# Estimates from a network trained on simulations (not simulated directly)

ML-r²SCAN+rVV10 run on Si20H18FeRe in Cm finished: electron effective mass mn* (density of states) = 4 m₀